# ML estimates

We ran ML-r2SCAN+rVV10 on MgSeO3·6H2O (space group R3) and found that its B$_0$ is 30.2 GPa.
We ran ML-r²SCAN on AlNp$_6$O$_{12}$ (space group No. 148) and found that its B$_0$ is 165 GPa.
We ran ML-r²SCAN on Rb$_3$As$_4$ (space group No. 63) and found that its B$_0$ is 15.2 GPa.
When NdPtGa$_2$ (space group No. 227) is calculated with ML-r2SCAN+rVV10, the B$_0$ is 112 GPa.
We ran ML-r²SCAN on YScGaSbO7 (space group P-1) and found that its B$_0$ is 172 GPa.
When LaMg$_{25}$Mn$_{14}$Zn$_7$Ga$_3$ (space group No. 98) is calculated with ML-r²SCAN, the B$_0$ is 55 GPa.
We ran ML-r²SCAN on Y4Ag2Si21 (space group Ama2) and found that its B$_0$ is 92 GPa.
We ran ML-r2SCAN+rVV10 on Sn7Sb2F20 (space group P63mc) and found that its B$_0$ is 21.9 GPa.
When Ru$_5$B$_3$ (space group No. 140) is calculated with ML-r²SCAN, the B$_0$ is 321 GPa.
We ran ML-r2SCAN+rVV10 on In$_4$Sb$_4$Te$_9$Se$_3$ (space group No. 3) and found that its B$_0$ is 27.0 GPa.
We ran ML-r2SCAN+U on Rb$_3$Cr$_2$O$_8$ (space group No. 12) and found that its B$_0$ is 27.0 GPa.
When Tb$_3$WB$_7$ (space group No. 63) is calculated with ML-r²SCAN, the B$_0$ is 175 GPa.
We ran ML-r2SCAN+U on Co$_3$Mn(SbO$_4$)$_4$ (space group No. 6) and found that its B$_0$ is 124 GPa.
We ran ML-r²SCAN on SrSc4Au5 (space group P4/mmm) and found that its B$_0$ is 91 GPa.
When BaSrLaNbO6 (space group P222) is calculated with ML-r²SCAN, the B$_0$ is 124 GPa.
We ran ML-r²SCAN on Sc2MgRh4Al (space group P4/mmm) and found that its B$_0$ is 159 GPa.
When BaCa$_3$Pd$_8$ (space group No. 229) is calculated with ML-r²SCAN, the B$_0$ is 88 GPa.
When Li$_6$BaCd$_2$O$_6$ (space group No. 148) is calculated with ML-r²SCAN, the B$_0$ is 91 GPa.
We ran ML-PBEsol on V$_2$Fe$_9$H$_9$Pd (space group No. 160) and found that its B$_0$ is 207 GPa.
When CeZrTa$_2$N$_6$ (space group No. 26) is calculated with ML-r²SCAN, the B$_0$ is 233 GPa.
We ran ML-r²SCAN on Hf$_3$TiN$_5$ (space group No. 2) and found that its B$_0$ is 231 GPa.
We ran ML-r2SCAN+rVV10 on Sr$_2$InSbSn (space group No. 11) and found that its B$_0$ is 31.7 GPa.
When Fe$_3$MgPd$_2$H$_{12}$ (space group No. 115) is calculated with ML-r²SCAN, the B$_0$ is 105 GPa.
We ran ML-r²SCAN on Sm$_2$Zr$_3$MoRh$_2$ (space group No. 1) and found that its B$_0$ is 101 GPa.